Predictions of a model fitted to DFT for materials that may not exist (not first-principles results):

With ML-DFT (r2SCAN), we obtain for PrTlF4 (space group #62) (remark: 4f levels left out) a predicted band gap of 4.32 eV.
Calculations on RuMnTaTi (space group #99) with ML-DFT (r2SCAN) yield a plasma frequency of 3.57 eV.
Calculations on a film of TiO2(101) (P42/mnm) on YOF(0001) (R-3m) with ML-r2SCAN+rVV10 with HSE06 band edges yield a valence offset (film less substrate) of 0.63 eV.
Calculations on SrCaGeS4 (space group P21/m) with ML-DFT (r2SCAN) yield a hole mass of 0.87 m_e.
With ML-r2SCAN+rVV10, we obtain for C36H30I2P2Pd (space group #2) a formation energy of 0.00 eV per atom.
With ML-DFT (r2SCAN), we obtain for AuPtSr5 (space group #11) a plasma frequency of 2.02 eV.
Calculations on SrBa2SO6 (space group #119) with ML-DFT (r2SCAN) yield a mean electron effective mass of 0.62 electron masses.
With ML-DFT (r2SCAN), we obtain for bromine in tantalum at 850 K a free energy of segregation to grain boundaries of -1.53 eV.
With ML-DFT (r2SCAN), we obtain for Sn3Hg2Ac2 (space group #129) a plasma frequency of 3.35 eV.
Calculations on the germanium interstitial in AlLu3O6 (space group #148) with an ML model of the study of a defect (r2SCAN, against HSE06's band edges) (remark: further charges may be stable) yield a defect's formation energy in mid-gap, under the growth that favours it of 4.70 eV.
With ML-DFT (r2SCAN), we obtain for Ga4Sr (space group #74) a plasma frequency of 4.71 eV.
Calculations on Li2AcAlS4 (space group I213) with ML-hybrid DFT (HSE06) yield a formation energy of -1.70 eV per atom.
With ML-DFT (r2SCAN), we obtain for Mg3Zn2Ga2 (space group Immm) a formation energy of -0.10 eV per atom.
Calculations on ZnCs3Br5 (1 0 1) (space group #140) with ML-r2SCAN+rVV10 yield an ionization potential of 5.96 eV.
With ML-DFT (r2SCAN), we obtain for a stack with a mixed oxide of thallium (75%) and yttrium (25%) between amorphous SiO2 and amorphous HfO2 (remark: a learned potential made the glass; this method failed a lab check; the HfO2 is largely crystalline) a threshold shift of -1.024 V.
With ML-DFT (r2SCAN), we obtain for Os4Ba5Ge10 (2 0 1) (space group #127) a surface energy of 0.85 J/m².
With ML-DFT (r2SCAN), we obtain for amorphous SiO2/HfO2 with an oxide layer of 75% W and 25% Hg (remark: a learned potential made the glass; this method failed a lab check; the HfO2 is largely crystalline) a threshold shift of -0.538 V.
Calculations on PdYO2 (space group #166) with ML-r2SCAN, quasi-harmonic to first order yield a mean linear thermal expansion at 300 K by r2SCAN of 3.3 10⁻⁶/K.
With ML-HSE06 + spin-orbit coupling, we obtain for the In0.5625Ga0.4375P0.9375Sb0.0625/Si0.5625Ge0.4375 heterojunction (substrate: AlP0.5Sb0.5(001)) (remark: this method failed a lab check) an electron barrier from the first layer into the second of -0.36 eV.
Calculations on the (010) surface of GeS (space group Cmcm) with ML-DFT (r2SCAN) yield an ionization potential of 4.77 eV.
Calculations on Al0.9375Ga0.0625Sb/Cd0.625Mg0.375S0.5Se0.5 on GaSb(001) with ML-HSE06 + spin-orbit coupling (remark: this method failed a lab check) yield an electron barrier from the first layer into the second of -0.91 eV.
Calculations on O vacancy in AlInGa2O6 (space group Pm) with ML-r2SCAN with HSE06 band edges (remark: further charges may be stable) yield a transition level above valence band (+1/0) of 3.11 eV.
Calculations on a Ni3Ge(100) (Pm-3m)/LiTa3O8(110) (C2/c) junction with ML-r2SCAN+rVV10 (remark: this method failed a lab check) yield a work of separation of 1.43 J/m².
Calculations on KRbGe2Rh2SeS7 (space group C2/m) with ML-r2SCAN+rVV10 yield a hole mass of 1.93 m_e.
Calculations on KNa2PO4 (space group P21) with ML-DFT (r2SCAN) yield a mean electron effective mass of 0.51 electron masses.
With ML-r2SCAN+rVV10, we obtain for SnGaCo (1 1 0) (space group #216) a work function of 4.59 eV.
With ML-DFT (r2SCAN), we obtain for PdPt5Sr6 (space group #65) a plasma frequency of 2.40 eV.
Calculations on 1L-ZrS2 on a RuAl(110) electrode with ML-r2SCAN+rVV10 yield a unrelaxed work of separation of 1.99 J/m².
With ML-r2SCAN+rVV10, we obtain for amorphous Sn–In–W–O (22.9 at.% Sn, 5.2 at.% In, 4.6 at.% W and 67.3 at.% O) (remark: a learned potential made the glass) a Young's modulus of 111 GPa.
Calculations on CsSeCl3 (2 2 1) (space group #221) with ML-r2SCAN+rVV10 yield a surface energy of 0.22 J/m².
With ML-DFT (r2SCAN), we obtain for CaLa2MgF12 (space group R-3) a bulk modulus of 61 GPa.
With ML-DFT (r2SCAN), we obtain for amorphous Hf–Ti–La–O (24.9 at.% Hf, 7.1 at.% Ti, 1.7 at.% La and 66.4 at.% O) (remark: a learned potential made the glass) a static dielectric constant of 21.2.